Estimates, from a fitted model

Columns: ML-estimated shear modulus [gigapascals]; ML-estimated formation energy [eV/at.]
Lu2SrAl2O7 | 111, -3.6
Ti3Si0.7Ge0.3C2 | 137, -0.9
VGa0.4NiGe0.6 | 74, -0.38
Ca0.95Sr0.05H6 | 18.2, -0.19
Hf0.97Zr0.03 (P63/mmc) | 54, -0.07
HfGeNb | 80, -0.70
PrNi5Ge | 55, -0.42
Rb2NiGeF8 | 21.1, -2.8
Ni4Sb3.97Sn8.03 | 38.2, -0.22
Rb4LiTe2Br13 | 7.2, -1.2
FeSiS3 | 23.8, -0.76
Ca2Hf12In3B21 | 157, -0.9
Zn3Sc2(SiS4)3 | 29.2, -1.3
HoFe12Pt6 | 60, -0.27
Zr2Sm2S7 (Fd-3m) | 39.8, -2.1
K9Mg3P5 | 9.3, -0.56
Rb0.4Cs0.6 (Im-3m) | 0.81, -0.06
Nb2PtC | 108, -0.65
CeAlNi4 | 61, -0.52
Zn3Bi2 | 15.1, -0.02
Yb3Y5O12 (Ia-3d) | 68, -3.9
Zr2Ni2Ga0.85In0.15Bi | 62, -0.64
Ir3AlC2 | 97, -0.11
Ni2RuC (P63/mmc) | 91, 0.03
Ti3Al0.935Ga0.165C1.8 | 122, -0.8
ZrTaCo | 48.8, -0.28
Fe5Rh2 (I4/mmm) | 66, -0.09
Pd1.1Mn0.9Si | 54, -0.51
Sr(CdN)2 | 57, -0.28
Tb2Ta3Si4 | 93, -0.77
Mg2Si0.44Sn0.385Ge0.165Bi0.01 | 40.4, -0.27
Na2V2Mo3O12 | 30.7, -2.2